Machine-learning estimates, not calculations

ML-predicted r²SCAN+rVV10 gives a pyrite-type PdSb<sub>2</sub>(100)/tetragonal CaO<sub>2</sub>(001) stack (remark: this method failed a lab check: work of separation) a separation work of 1.14 J/m^2.
ML-predicted r²SCAN+rVV10 predicts that Pt(001) on WSi2(001) (molybdenum disilicide structure) (remark: this method has passed no lab check, and failed one on pairs that react) has an ideal work of separation (W<sub>sep</sub>) of 5.25 J/m^2.